Estimates for ideal, clean interfaces

tetragonal TiGa3 (101)/orthorhombic PbO (100) stack / ML-predicted r2SCAN+rVV10 (remark: this method failed a lab check: work of separation) / work of interfacial separation: 0.5 J/m²
W(110) on SnO2(110) (rutile structure) / ML-predicted r2SCAN+rVV10 (remark: this method failed a lab check: a work of adhesion's change between two substrates) / work of separation (WoS): 2.5 J/m²
Ag (111) on a NaTaO3 (120) substrate / ML-predicted r2SCAN+rVV10 (remark: this method failed a lab check: a work of adhesion's change between two substrates) / work of separation (WoS): 0.5 J/m²
Cmmm Ta5B6(010) on Fm-3m ZrN(100) / ML-predicted r2SCAN+rVV10 / work of interfacial separation: 4.4 J/m²
D88 Ti5Si3 (10-11)/β′-NbRu (101) stack / ML-predicted r2SCAN+rVV10 / work of interfacial separation: 4.3 J/m²
hexagonal MnSb (10-10)/tetragonal Pd4Se (100) stack / ML-predicted r2SCAN+rVV10 / work of interfacial separation: 2.7 J/m²
hexagonal Be (0001)/rhombohedral Sr3P2O8 (0001) stack / ML-predicted r2SCAN+rVV10 (remark: this method failed a lab check: work of separation) / work of interfacial separation: 0.4 J/m²
α-Al (100)/tetragonal LiOH (001) stack / ML-predicted r2SCAN+rVV10 (remark: this method failed a lab check: work of separation) / work of interfacial separation: 0.2 J/m²
C49 ZrSi2 (010)/tetragonal Pd4S (001) stack / ML-predicted r2SCAN+rVV10 / work of interfacial separation: 4.9 J/m²
cubic CoSi2 (111)/cubic Si (100) stack / ML-predicted r2SCAN+rVV10 (remark: this method failed a lab check: work of separation) / work of interfacial separation: 2.3 J/m²
cubic GaP (100)/anti-PbCl2-type Cs2S (100) stack / ML-predicted r2SCAN+rVV10 / work of interfacial separation: 0.8 J/m²
orthorhombic V2C (010)/MAX-phase Ti2AlN (0001) stack / ML-predicted r2SCAN+rVV10 / work of interfacial separation: 4.8 J/m²
tetragonal CuInSe2 (101)/stannite Ag2ZnSnS4 (103) stack / ML-predicted r2SCAN+rVV10 / work of interfacial separation: 0.6 J/m²
Au (001) on a HfSi (111) substrate / ML-predicted r2SCAN+rVV10 (remark: this method has passed no lab check, and failed one on pairs that react) / work of separation (WoS): 3 J/m²
hexagonal NbN (10-10)/L12 ThRh3 (111) stack / ML-predicted r2SCAN+rVV10 / work of interfacial separation: 2.9 J/m²
P213 RhSi(100) on I41/a HfGeO4(001) / ML-predicted r2SCAN+rVV10 (remark: this method failed a lab check: work of separation) / work of interfacial separation: 1.1 J/m²
Pnnm Pd2B(101) on F-43m ZnS(110) / ML-predicted r2SCAN+rVV10 (remark: this method failed a lab check: work of separation) / work of interfacial separation: 1.1 J/m²
Pb (111) on a NiSi2 (111) substrate / ML-predicted r2SCAN+rVV10 (remark: this method has passed no lab check, and failed one on pairs that react) / work of separation (WoS): 1.2 J/m²
delafossite PtCoO2 (0001)/trigonal CaMg2Bi2 (10-11) stack / ML-predicted r2SCAN+rVV10 (remark: this method failed a lab check: work of separation) / work of interfacial separation: 2.9 J/m²
tetragonal Ti3Ge (101)/rhombohedral Ti2O3 (01-12) stack / ML-predicted r2SCAN+rVV10 / work of interfacial separation: 2.7 J/m²
B2 ErMg (111)/C15 LuIr2 (111) stack / ML-predicted r2SCAN+rVV10 / work of interfacial separation: 4.6 J/m²
cubic LaS (100)/hexagonal Zr5Al3C (10-10) stack / ML-predicted r2SCAN+rVV10 / work of interfacial separation: 1.5 J/m²
Fm-3m TaC(100) on P63/mmc PtSb(10-11) / ML-predicted r2SCAN+rVV10 / work of interfacial separation: 2 J/m²
CsCl-type LiTl (110)/cubic CoAl (111) stack / ML-predicted r2SCAN+rVV10 / work of interfacial separation: 2.4 J/m²